Machine-learning estimates (not first-principles results).

ML-r²SCAN predicts that amorphous La85Hf15 oxynitride with 15% N (remark: a learned potential made the glass) has a static dielectric constant of 26.4.
ML-r²SCAN gives a-Te-Ge-Si (25 at.% Ge and 18 at.% Si, balance Te) (remark: a learned potential made the glass) a static dielectric constant of 17.7.
ML-r²SCAN gives amorphous aluminum magnesium oxide (Al0.82Mg0.18O1.41) (remark: a learned potential made the glass) a static dielectric constant of 8.6.
ML-r²SCAN gives amorphous titanium boron oxide (Ti0.84B0.16O1.92) (remark: a learned potential made the glass) a static dielectric constant of 25.5.
ML-r²SCAN predicts that amorphous Al55Hf24Y21 oxide (remark: a learned potential made the glass) has a static dielectric constant of 13.3.
ML-r²SCAN predicts that a-Si-Ge-Te-S (26 at.% Ge, 23 at.% Te and 15 at.% S, balance Si) (remark: a learned potential made the glass) has a static dielectric constant of 15.3.
ML-r²SCAN gives amorphous Si72Al28 oxynitride with 73% N (remark: a learned potential made the glass) a static dielectric constant of 8.4.
ML-r²SCAN predicts that amorphous titanium lanthanum oxide (La/(Ti+La) = 0.44) (remark: a learned potential made the glass) has a static dielectric constant of 25.5.
ML-r²SCAN predicts that amorphous titanium niobium hafnium oxide (Nb/(Ti+Nb+Hf) = 0.29, Hf/(Ti+Nb+Hf) = 0.28) (remark: a learned potential made the glass) has a static dielectric constant of 24.3.
ML-r²SCAN gives amorphous zinc silicon germanium oxide (Si/(Zn+Si+Ge) = 0.3, Ge/(Zn+Si+Ge) = 0.26) (remark: a learned potential made the glass) a static dielectric constant of 8.2.
ML-r²SCAN predicts that amorphous In44Zn34Sb22 oxide (remark: a learned potential made the glass) has a static dielectric constant of 15.2.
ML-r²SCAN gives amorphous phosphorus yttrium zirconium oxide (Y/(P+Y+Zr) = 0.33, Zr/(P+Y+Zr) = 0.1) (remark: a learned potential made the glass) a static dielectric constant of 9.1.
ML-r²SCAN predicts that amorphous tin magnesium oxide (Mg/(Sn+Mg) = 0.32) (remark: a learned potential made the glass) has a static dielectric constant of 13.6.
ML-r²SCAN predicts that amorphous Si50Zr31Al19 oxide (remark: a learned potential made the glass) has a static dielectric constant of 8.3.
ML-r²SCAN predicts that amorphous magnesium zirconium hafnium oxide (Zr/(Mg+Zr+Hf) = 0.32, Hf/(Mg+Zr+Hf) = 0.26) (remark: a learned potential made the glass) has a static dielectric constant of 18.0.
ML-r²SCAN gives a-Se-Ge-Sb (19 at.% Ge and 19 at.% Sb, balance Se) (remark: a learned potential made the glass) a static dielectric constant of 14.3.
ML-r²SCAN predicts that amorphous magnesium tellurium gallium oxide (Te/(Mg+Te+Ga) = 0.36, Ga/(Mg+Te+Ga) = 0.19) (remark: a learned potential made the glass) has a static dielectric constant of 13.1.
ML-r²SCAN gives amorphous tin indium tungsten silicon oxide (In/(Sn+In+W+Si) = 0.18, W/(Sn+In+W+Si) = 0.07, Si/(Sn+In+W+Si) = 0.05) (remark: a learned potential made the glass) a static dielectric constant of 14.5.
ML-r²SCAN gives a-Sb-Se-Ge (35 at.% Se and 28 at.% Ge, balance Sb) (remark: a learned potential made the glass) a static dielectric constant of 28.8.
ML-r²SCAN predicts that amorphous Sb14Ge5Se81 (remark: a learned potential made the glass) has a static dielectric constant of 13.3.
ML-r²SCAN predicts that amorphous lanthanum hafnium zirconium oxide (La0.83Hf0.12Zr0.05O1.585) (remark: a learned potential made the glass) has a static dielectric constant of 26.1.
ML-r²SCAN predicts that amorphous germanium yttrium oxide (Y/(Ge+Y) = 0.5) (remark: a learned potential made the glass) has a static dielectric constant of 13.3.
ML-r²SCAN gives amorphous Hf63Ta37 oxide (remark: a learned potential made the glass) a static dielectric constant of 18.9.
ML-r²SCAN gives amorphous germanium boron aluminum oxide (B/(Ge+B+Al) = 0.44, Al/(Ge+B+Al) = 0.1) (remark: a learned potential made the glass) a static dielectric constant of 4.89.
ML-r²SCAN predicts that amorphous aluminum strontium hafnium oxide (Sr/(Al+Sr+Hf) = 0.19, Hf/(Al+Sr+Hf) = 0.17) (remark: a learned potential made the glass) has a static dielectric constant of 10.8.
ML-r²SCAN predicts that amorphous Si38As17P10Te35 (remark: a learned potential made the glass) has a static dielectric constant of 13.5.
ML-r²SCAN gives a-SiYBON (21.7 at.% Si, 11.1 at.% Y, 5.3 at.% B, 49.5 at.% O and 12.4 at.% N) (remark: a learned potential made the glass) a static dielectric constant of 8.9.
ML-r²SCAN gives amorphous N79La15P6 oxide (remark: a learned potential made the glass) a static dielectric constant of 8.8.
ML-r²SCAN predicts that amorphous tantalum silicon zirconium oxide (Si/(Ta+Si+Zr) = 0.17, Zr/(Ta+Si+Zr) = 0.17) (remark: a learned potential made the glass) has a static dielectric constant of 15.3.
ML-r²SCAN predicts that amorphous hafnium aluminum strontium oxide (Hf0.81Al0.13Sr0.06O1.875) (remark: a learned potential made the glass) has a static dielectric constant of 17.3.
ML-r²SCAN predicts that amorphous aluminum magnesium titanium oxide (Mg/(Al+Mg+Ti) = 0.33, Ti/(Al+Mg+Ti) = 0.06) (remark: a learned potential made the glass) has a static dielectric constant of 9.5.
ML-r²SCAN gives amorphous sodium silicon aluminum oxide (Si/(Na+Si+Al) = 0.29, Al/(Na+Si+Al) = 0.23) (remark: a learned potential made the glass) a static dielectric constant of 6.47.